Estimated by a model fitted to DFT

| compound | symmetry | case | theory | remark | result |
|---|---|---|---|---|---|
| wurtzite AlN | - | Mn on Al's site next to Zn on Al's site | ML-HSE06 | shallow levels aren't counted | ε(-1/-2) − E_V 3.01 eV |
| ZB GaAs | - | C-on-Ga substitution complexed with vanadium at an interstitial site | surrogate HSE06 | shallow levels aren't counted | transition level above valence band (+3/+2) 0.06 eV |
| monoclinic HfO2 | - | Br replacing an O atom paired with Zr at a Hf site | ML-HSE06 | shallow levels aren't counted | thermodynamic charge transition level (+3/+1) from the valence band 0.78 eV |
| crystalline InGaZnO4, with Ga and Zn ordered in rows | - | interstitial Li atom immediately neighbouring substitutional Na on the In site | ML-predicted HSE06 | shallow levels aren't counted | thermodynamic 0/-1 level above the valence band 0.51 eV |
| beta-Ga2O3 | C2/m | O at an interstitial site with a single As atom replacing Ga as its nearest neighbour | estimated HSE06 | shallow levels aren't counted | +2/0 charge-state transition energy above the VBM 2.07 eV |
| β-Si3N4 | P63/m | complex of S on the N sublattice and one C atom in place of a host Si atom at nearest-neighbour separation | surrogate HSE06 | shallow levels aren't counted | transition level for -1/-3 relative to the VBM 4.89 eV |
| 2H-WSe2 | P63/mmc | P_Se substitutional defect directly beside substitutional Li on the W site | surrogate HSE06 | shallow levels aren't counted | -1/-2 charge-state transition energy above the VBM 0.85 eV |
| zinc-blende AlAs | - | Ta_Al-Be_i pair | ML-HSE06 | shallow levels aren't counted | +3/+2 level, VBM-referenced 0.21 eV |